Machine-learning estimates, not calculations

Q: What does ML-estimated r²SCAN+rVV10 give for SrTl(100) [Pm-3m] on a MgGeP2(001) [I-42d] substrate (remark: this method failed a lab check: work of separation)?
A: The ideal work of separation (W_sep) is 2.28 J/m^2.

Q: What does ML-estimated r²SCAN+rVV10 give for PtCoO2(0001) [R-3m] on a Ta2N(11-2-1) [P-31m] substrate?
A: The ideal work of separation (W_sep) is 6.63 J/m^2.

Task: estimate the ML-estimated r²SCAN+rVV10 result for CuScS2(11-20) [P3m1] on an Al5C3N(0001) [P63/mmc] substrate.
Answer: ideal work of separation (W_sep) 0.96 J/m^2

Q: What does ML-estimated r²SCAN+rVV10 give for Ti2AlC(0001) [P63/mmc] on a BeO2H2(011) [P212121] substrate (remark: this method failed a lab check: work of separation)?
A: The ideal work of separation (W_sep) is 1.75 J/m^2.

Q: What does ML-estimated r²SCAN+rVV10 give for the NiAl(110)/C-terminated antiperovskite-type Ti3AlC(001) interface (remark: this method has passed no lab check, and failed one on pairs that react)?
A: The separation work is 2.88 J/m^2.

Task: estimate the ML-estimated r²SCAN+rVV10 result for Hf3Ge2(110) [P4/mbm] on a Mo5Si3(101) [I4/mcm] substrate.
Answer: ideal work of separation (W_sep) 4.6 J/m^2

Q: What does ML-estimated r²SCAN+rVV10 give for TaSi2(0001) [P6422] on a Co2B(101) [I4/mcm] substrate?
A: The ideal work of separation (W_sep) is 4.38 J/m^2.

Task: estimate the ML-estimated r²SCAN+rVV10 result for HoTe(100) [Fm-3m] on a SiC(100) [F-43m] substrate (remark: this method failed a lab check: work of separation).
Answer: ideal work of separation (W_sep) 2.72 J/m^2